Surrogate-model predictions (not first-principles results).

At the ML-r2SCAN+rVV10 with HSE06 band edges level, single-layer HfS2 in contact with Cd(10-10) (remark: this method failed a lab check) shows a Schottky barrier to the conduction band of 0.25 eV.

At the ML-r2SCAN+rVV10 with HSE06 band edges level, single-layer PtSe2 in contact with TaSe2 (remark: this method failed a lab check) shows a Schottky barrier to the conduction band of 1.29 eV.

According to ML-r2SCAN+rVV10 with HSE06 band edges, single-layer Sb2Te3 in contact with WSi2(110) (remark: this method failed a lab check) has a Schottky barrier to the conduction band of -0.22 eV.

At the ML-r2SCAN+rVV10 with HSE06 band edges level, monolayer GaSe on Ru(10-11) (remark: this method failed a lab check) shows a Schottky barrier to the conduction band of 0.96 eV.

According to ML-r2SCAN+rVV10 with HSE06 band edges, monolayer ZrS2 on HfTe2 (remark: this method failed a lab check) has a Schottky barrier to the conduction band of 0.26 eV.

According to ML-r2SCAN+rVV10 with HSE06 band edges, single-layer PtSe2 in contact with Td-MoTe2 (remark: this method failed a lab check) has a Schottky barrier to the conduction band of 0.81 eV.

At the ML-r2SCAN+rVV10 with HSE06 band edges level, single-layer ZrS3 in contact with WSi2(110) (remark: this method failed a lab check) shows a Schottky barrier to the conduction band of 0.10 eV.

At the ML-r2SCAN+rVV10 with HSE06 band edges level, single-layer ZrS3 in contact with NiSi2(110) (remark: this method failed a lab check) shows a Schottky barrier to the conduction band of 0.10 eV.

At the ML-r2SCAN+rVV10 with HSE06 band edges level, single-layer InSe in contact with ZrN(100) (remark: this method failed a lab check) shows a Schottky barrier to the conduction band of 0.26 eV.

At the ML-r2SCAN+rVV10 with HSE06 band edges level, monolayer MoSSe (Se side down) on Mo(111) (remark: this method failed a lab check) shows a Schottky barrier to the conduction band of 0.78 eV.

According to ML-r2SCAN+rVV10 with HSE06 band edges, single-layer PdS2 in contact with Rh(110) (remark: this method failed a lab check) has a Schottky barrier to the conduction band of 0.87 eV.

According to ML-r2SCAN+rVV10 with HSE06 band edges, monolayer α-In2Se3 (tetrahedral In down) on graphite (remark: this method failed a lab check) has a Schottky barrier to the conduction band of 0.54 eV.

At the ML-r2SCAN+rVV10 with HSE06 band edges level, single-layer BiOBr in contact with VTe2 (remark: this method failed a lab check) shows a Schottky barrier to the conduction band of -0.01 eV.

According to ML-r2SCAN+rVV10 with HSE06 band edges, single-layer WSSe (S side down) in contact with HfTe2 (remark: this method failed a lab check) has a Schottky barrier to the conduction band of 0.84 eV.

According to ML-r2SCAN+rVV10 with HSE06 band edges, monolayer SnSe2 on Al(111) (remark: this method failed a lab check) has a Schottky barrier to the conduction band of 0.43 eV.

At the ML-r2SCAN+rVV10 with HSE06 band edges level, monolayer antimonene on Ir(100) (remark: this method failed a lab check) shows a Schottky barrier to the conduction band of 1.00 eV.

At the ML-r2SCAN+rVV10 with HSE06 band edges level, single-layer α-In2Se3 (tetrahedral In down) in contact with Ni(111) (remark: this method failed a lab check) shows a Schottky barrier to the conduction band of 0.25 eV.

At the ML-r2SCAN+rVV10 with HSE06 band edges level, single-layer HfS2 in contact with AuIn2(111) (remark: this method failed a lab check) shows a Schottky barrier to the conduction band of 0.28 eV.

According to ML-r2SCAN+rVV10 with HSE06 band edges, single-layer PdSe2 in contact with Pb(111) (remark: this method failed a lab check) has a Schottky barrier to the conduction band of 0.66 eV.

At the ML-r2SCAN+rVV10 with HSE06 band edges level, single-layer MoSe2 in contact with Mo(100) (remark: this method failed a lab check) shows a Schottky barrier to the conduction band of 0.75 eV.

At the ML-r2SCAN+rVV10 with HSE06 band edges level, single-layer PtS2 in contact with Co(0001) (remark: this method failed a lab check) shows a Schottky barrier to the conduction band of 1.18 eV.

According to ML-r2SCAN+rVV10 with HSE06 band edges, single-layer ZrS2 in contact with Rh(110) (remark: this method failed a lab check) has a Schottky barrier to the conduction band of 0.65 eV.

At the ML-r2SCAN+rVV10 with HSE06 band edges level, single-layer PtSe2 in contact with Sb(01-12) (remark: this method failed a lab check) shows a Schottky barrier to the conduction band of 0.59 eV.

At the ML-r2SCAN+rVV10 with HSE06 band edges level, single-layer Bi2Se3 in contact with Y(10-10) (remark: this method failed a lab check) shows a Schottky barrier to the conduction band of -0.50 eV.

According to ML-r2SCAN+rVV10 with HSE06 band edges, single-layer HfSe2 in contact with Ir(110) (remark: this method failed a lab check) has a Schottky barrier to the conduction band of 0.42 eV.

At the ML-r2SCAN+rVV10 with HSE06 band edges level, monolayer MoSi2N4 on Sn(100) (remark: this method failed a lab check) shows a Schottky barrier to the conduction band of 0.44 eV.

At the ML-r2SCAN+rVV10 with HSE06 band edges level, single-layer PtSe2 in contact with 1T-TaSe2 (remark: this method failed a lab check) shows a Schottky barrier to the conduction band of 0.86 eV.

At the ML-r2SCAN+rVV10 with HSE06 band edges level, monolayer GeS on Os(0001) (remark: this method failed a lab check) shows a Schottky barrier to the conduction band of 0.92 eV.

According to ML-r2SCAN+rVV10 with HSE06 band edges, single-layer SnSe2 in contact with Ru(0001) (remark: this method failed a lab check) has a Schottky barrier to the conduction band of 0.31 eV.

According to ML-r2SCAN+rVV10 with HSE06 band edges, single-layer GeS in contact with Pb(110) (remark: this method failed a lab check) has a Schottky barrier to the conduction band of 0.84 eV.

At the ML-r2SCAN+rVV10 with HSE06 band edges level, single-layer WS2 in contact with Ir(100) (remark: this method failed a lab check) shows a Schottky barrier to the conduction band of 0.94 eV.

According to ML-r2SCAN+rVV10 with HSE06 band edges, single-layer GaTe in contact with Ag(111) (remark: this method failed a lab check) has a Schottky barrier to the conduction band of 0.42 eV.